These calculated values have been blurred a little, so none is exact.

The approximate HSE06 hybrid DFT result for the binding energy (positive if they attract) (between neutral defects) of the Nb_Ti–V_Sr center in tetragonal SrTiO3 (remark: sensitive to the host's soft mode; the perfect host can distort, which the reference lacks; the host may rearrange around v_Sr(0)) is about 2.75 eV.
What does approximate HSE06 hybrid DFT give for the binding energy (positive if they attract) (between neutral defects) of As on Si's site next to Sb on Si's site in zinc-blende SiGe (F-43m, an ordered alloy)? about -0.05 eV.
For the binding energy (positive if they attract) (between neutral defects) of the As_Si–P_C center in 4H-SiC (remark: As_Si–P_C(0) can rearrange into a lower defect), approximate HSE06 hybrid DFT yields 1.1 eV.
Note on interstitial H next to interstitial H in zinc-blende GaAs (F-43m): binding energy (positive if they attract) (between neutral defects) with approximate HSE06 hybrid DFT is 2.76 eV.
System: the C_Si–Mg_Si center in α-quartz SiO2 (#154) (remark: C_Si–Mg_Si can rearrange into a lower defect; the host may rearrange around Mg_Si(0)); functional: approximate HSE06 hybrid DFT; binding energy (positive if they attract) (between neutral defects): about 1.60 eV.
Note that the approximate HSE06 hybrid DFT binding energy (positive if they attract) (between neutral defects) for the Mg_Ga–Zn_Ga center in beta-Ga2O3 is 0.26 eV.
With approximate HSE06 hybrid DFT, the binding energy (positive if they attract) (between neutral defects) for F on C's site next to Ga on Si's site in 4H-SiC (P63mc) is about 3.86 eV.
System: the Si_Hf–Cu_i center in monoclinic HfO2; functional: approximate HSE06 hybrid DFT; binding energy (positive if they attract) (between neutral defects): about 2.1 eV.
Method: approximate HSE06 hybrid DFT; property: binding energy (positive if they attract) (between neutral defects); structure: the P_C–H_i center in cubic diamond (C); value: 2.58 eV.
We consider the B_Si–Pt_Si center in diamond cubic Si (#227), for which the approximate HSE06 hybrid DFT binding energy (positive if they attract) (between neutral defects) is 1.05 eV.
Using approximate HSE06 hybrid DFT, we find that the binding energy (positive if they attract) (between neutral defects) for the B_Si–Sn_Si center in α-quartz SiO2 is about 0.14 eV.
For Cu on Ga's site next to Se on As's site in zinc-blende GaAs (F-43m), we find the approximate HSE06 hybrid DFT binding energy (positive if they attract) (between neutral defects) to be 1.33 eV.
Q: What is the approximate HSE06 hybrid DFT binding energy (positive if they attract) (between neutral defects) for the S_P–S_P center in zinc-blende InP (#216)? A: about -0.48 eV.
Going by approximate HSE06 hybrid DFT, the binding energy (positive if they attract) (between neutral defects) for the V_O–V_O center in zircon-type HfSiO4 should be 0.17 eV.
Within approximate HSE06 hybrid DFT, the binding energy (positive if they attract) (between neutral defects) for the Sn_C–H_i center in cubic diamond (C) comes to about -0.11 eV.
In the case of the As_N–In_Ga center in wurtzite GaN, the binding energy (positive if they attract) (between neutral defects) from approximate HSE06 hybrid DFT is about -0.43 eV.
The binding energy (positive if they attract) (between neutral defects) for the B_C–N_C center in 3C-SiC (#216), according to approximate HSE06 hybrid DFT, is about 1.64 eV.
